Machine-learning estimates, not calculations

crystal  functional  remark  result
Os(0001) in contact with BaF₂(110) (fluorite type)  surrogate r2SCAN+rVV10  this method failed a lab check: a work of adhesion's change between two substrates  ideal work of separation (W_sep) 0.48 J/m2
NbIr₃(110)/ZrTe(112̄0)  surrogate r2SCAN+rVV10  -  separation work 3.45 J/m2
VB(111)/NbGe₂(101̄0)  surrogate r2SCAN+rVV10  -  separation work 3.86 J/m2
Cmc21 SrBi2Ta2O9(100) on Pm-3m TlBr(100)  surrogate r2SCAN+rVV10  -  separation work 0.4 J/m2
SrSb₂O₆(101̄2)/cubic ZnS(110)  surrogate r2SCAN+rVV10  -  separation work 0.85 J/m2
BaPbO₃(121)/SrHBr(001)  surrogate r2SCAN+rVV10  -  separation work 0.5 J/m2
PbClF(001)/CaIn₂P₂(0001)  surrogate r2SCAN+rVV10  -  separation work 0.58 J/m2
FeNi(101)/Mg₂V₂O₇(001)  surrogate r2SCAN+rVV10  this method failed a lab check: work of separation  separation work 1.21 J/m2
Zr₅Al₃C(101̄0)/Pt₃Si(101̄)  surrogate r2SCAN+rVV10  -  separation work 4.38 J/m2
Fe₃C(010)/PtSi(101)  surrogate r2SCAN+rVV10  -  separation work 3.98 J/m2
Ce(111) in contact with Ni₂Si(100) (Co2Si type)  surrogate r2SCAN+rVV10  this method has passed no lab check, and failed one on pairs that react  ideal work of separation (W_sep) 3.37 J/m2
FeNi₃(110)/PbS(100)  surrogate r2SCAN+rVV10  this method failed a lab check: work of separation  separation work 2.11 J/m2
NbRu(101)/AuSn₄(110)  surrogate r2SCAN+rVV10  -  separation work 2.75 J/m2
Ba₃TiS₅(001)/CsBr(100)  surrogate r2SCAN+rVV10  -  separation work 0.67 J/m2
WN(0001)/LuS(100)  surrogate r2SCAN+rVV10  -  separation work 4.37 J/m2
CoSi₂(111)/α-W(100)  surrogate r2SCAN+rVV10  -  separation work 5.06 J/m2
Ni(100)/Ta₃Al₂C(100)  surrogate r2SCAN+rVV10  -  separation work 4.71 J/m2
Ba₂CaWO₆(112)/LaLuO₃(100)  surrogate r2SCAN+rVV10  -  separation work 2.48 J/m2
WN(0001)/SrZn₂As₂(101̄1)  surrogate r2SCAN+rVV10  this method failed a lab check: work of separation  separation work 2.03 J/m2
Fm-3m KF(100) on F-43m ZnSe(100)  surrogate r2SCAN+rVV10  -  separation work 0.44 J/m2
TiGe₂(111)/TaN(112̄0) (P6̄m2)  surrogate r2SCAN+rVV10  -  separation work 2.73 J/m2
Bi₂Te₃(0001)/NaF(100)  surrogate r2SCAN+rVV10  -  separation work 0.22 J/m2
VNi₃(001)/Cr₃C₂(001)  surrogate r2SCAN+rVV10  -  separation work 5.6 J/m2
NiSb(101̄1)/Ag₂MoO₄(110)  surrogate r2SCAN+rVV10  this method failed a lab check: work of separation  separation work 1.39 J/m2
C2/m SrBi2O4(100) on P63mc KSnAs(10-10)  surrogate r2SCAN+rVV10  -  separation work 0.34 J/m2
Zn(101̄0)/Ta₄N₅(100)  surrogate r2SCAN+rVV10  -  separation work 1.78 J/m2
Im-3m W(100) on P63/mmc LiO(10-12)  surrogate r2SCAN+rVV10  this method failed a lab check: work of separation  separation work 7.17 J/m2
Nb₂₁S₈(100)/Mn₂Au(001)  surrogate r2SCAN+rVV10  -  separation work 3.09 J/m2
Ir₃Ge₇(110)/Hf₅Te₄(100)  surrogate r2SCAN+rVV10  -  separation work 1.32 J/m2
Ga(111)/Zr(101̄1)  surrogate r2SCAN+rVV10  -  separation work 3.16 J/m2
Ti(0001)/ScNi₂(100)  surrogate r2SCAN+rVV10  -  separation work 4.23 J/m2
Im-3m V(110) on Pnnm CaCl2(110)  surrogate r2SCAN+rVV10  this method failed a lab check: work of separation  separation work 0.8 J/m2